Surrogate-model predictions

V8N (100)/BaMg2As2 (10-11)
functional: ML-predicted r2SCAN+rVV10
remark: this method failed a lab check: work of separation
work of separation: 1.79 J/m2

LaMg (100)/Hf5Te4 (100)
functional: ML-predicted r2SCAN+rVV10
work of separation: 1.06 J/m2

CoSi2 (110)/LiBr (100)
functional: ML-predicted r2SCAN+rVV10
remark: this method failed a lab check: work of separation
work of separation: 0.33 J/m2

Rh (110)/Cr3C2 (100)
functional: ML-predicted r2SCAN+rVV10
work of separation: 5.32 J/m2

Ba3SnO (100)/Nb3Te (110)
functional: ML-predicted r2SCAN+rVV10
work of separation: 2.14 J/m2

V (110)/SrIn2O4 (100)
functional: ML-predicted r2SCAN+rVV10
remark: this method failed a lab check: work of separation
work of separation: 4.25 J/m2

ZrC (100)/ZnWO4 (010)
functional: ML-predicted r2SCAN+rVV10
remark: this method failed a lab check: work of separation
work of separation: 1.59 J/m2

Cd (0001) on a ReO3 (110) (rhenium trioxide type) substrate
functional: ML-predicted r2SCAN+rVV10
remark: this method has passed no lab check, and failed one on pairs that react
work of separation: 0.58 J/m2

NiAl(110) on ScPO4(100) (zircon structure)
functional: ML-predicted r2SCAN+rVV10
remark: this method failed a lab check: a work of adhesion's change between two substrates
work of separation: 0.54 J/m2

ilmenite-type CaSnO3 (10-14)/Li2S (110)
functional: ML-predicted r2SCAN+rVV10
work of separation: 1.34 J/m2

AuSn (10-11)/Pb (111)
functional: ML-predicted r2SCAN+rVV10
work of separation: 1.33 J/m2

ThRh3 (110)/CoGa (110)
functional: ML-predicted r2SCAN+rVV10
work of separation: 4.24 J/m2

Pm-3m Rb3AuO(110) on P21/c Bi2O3(010)
functional: ML-predicted r2SCAN+rVV10
work of separation: 0.79 J/m2

Ag2GeS3 (010)/OsSb2 (010)
functional: ML-predicted r2SCAN+rVV10
work of separation: 0.88 J/m2

PdSi (011)/PtSb (10-10)
functional: ML-predicted r2SCAN+rVV10
work of separation: 1.93 J/m2

VNi3 (112)/Ba3P14 (010)
functional: ML-predicted r2SCAN+rVV10
remark: this method failed a lab check: work of separation
work of separation: 2.19 J/m2